Surrogate-model predictions for possibly hypothetical materials

Task: estimate the ML-r2SCAN+U result for Ag$_{2}$CrF$_{6}$ in P-1, no. 2.
Answer: longitudinal elastic wave velocity (v$_{l}$) 3.27 km s⁻¹

Task: estimate the ML-r2SCAN+rVV10 result for BaGeS$_{2}$ in C2/c, no. 15.
Answer: hydrostatic pressure coefficient of the energy gap -78 meV/GPa

Q: What does ML-r2SCAN+rVV10 and r2SCAN give for HgZn$_{2}$Te$_{3}$ in Cc, no. 9?
A: The maximum shear piezoelectric response d$_{shear}$ is 2.19 pC/N.

Task: estimate the ML-r2SCAN result for ordered In$_{0.5}$Al$_{3.5}$LaAg in Amm2, no. 38.
Answer: elastic stiffness constant C$_{11}$ 131 GPa

Q: What does ML-r2SCAN give for RbTl$_{3}$Cr$_{2}$O$_{8}$ in Pna2$_{1}$, no. 33?
A: The E$_{form}$ (SOC) is -1.62 eV/atom.

Q: What does ML-r2SCAN give for LaGa5Ni2 in Immm?
A: The elastic stiffness constant C$_{11}$ is 168 GPa.

Q: What does ML-r2SCAN + spin-orbit coupling give for CaAl$_{2}$SiO$_{6}$ in P2/c, no. 13?
A: The linear spin-splitting coefficient of the conduction band is 0.0000 eV Å.

Q: What does ML-r2SCAN+rVV10 with HSE06 band edges give for La incorporated on the Cd sublattice in Ag$_{2}$CdGeTe$_{2}$Se$_{2}$ in C2, no. 5 (in the growth regime where the defect forms most readily) (remark: further charges may be stable)?
A: The formation energy at the VBM for charge state -1 is 3.12 eV.

Q: What does ML-r2SCAN shifted to the HSE06 gap give for KPO3 in Pn-3?
A: The energy at which direct absorption first reaches 1 per micrometre is 8.01 eV.

Q: What does ML-r2SCAN give for Pt$_{4}$GaSb in P-1, no. 2?
A: The unscreened Drude plasma frequency ħω_p is 4.86 eV.

Q: What does ML-r2SCAN give for LaZn3P3 in P63/mmc?
A: The n is 3.52.

Q: What does ML-r2SCAN give for Mg$_{3}$Zn$_{2}$Al$_{2}$ in P-1, no. 2?
A: The lightness (L*) is 92.1.